PaCeCl5 (P2_1/m)
functional: ML-r2SCAN+rVV10
magnetisation: 0.179 T

YbNi3Ge2 (P4_2/nmc)
functional: ML-DFT (r2SCAN)
magnetisation: 0.018 T

Sr2NiWO6 (C2/m)
functional: ML-r2SCAN+U
magnetisation: 0.000 T

La6Gd2Y4Bi9 (R-3m)
functional: ML-r2SCAN+rVV10
magnetisation: 0.198 T

Hf7AlVP4 (Imm2)
functional: ML-DFT (r2SCAN)
magnetisation: 0.007 T

ZrVAl (Imma)
functional: ML-DFT (r2SCAN)
magnetisation: 0.010 T

Gd(SAg)S (P2_1/m)
functional: ML-r2SCAN+rVV10
magnetisation: 0.003 T

Co4CuNi2Mo6 (P2_1/m)
functional: ML-DFT (r2SCAN)
magnetisation: 0.013 T

AcMn3O6 (Cc)
functional: ML-r2SCAN+U
magnetisation: 0.003 T

Fe8Co7RuPt24 (R-3)
functional: ML-DFT (r2SCAN)
magnetisation: 1.047 T

C34H30N2NiO12 (P-1)
functional: ML-r2SCAN+rVV10
magnetisation: 0.039 T

Cr2Rh2Cu (Cmce)
functional: ML-DFT (r2SCAN)
magnetisation: 0.005 T

GaTc2B3Ru6 (P4/mmm)
functional: ML-DFT (r2SCAN)
magnetisation: 0.012 T

NaCu2F5 (Cmcm)
functional: ML-DFT (r2SCAN)
magnetisation: 0.001 T

Ba2Co(AsO4)2 (P-1)
functional: ML-r2SCAN+U
magnetisation: 0.025 T

VGePdS7 (P2_1/m)
functional: ML-DFT (r2SCAN)
magnetisation: 0.008 T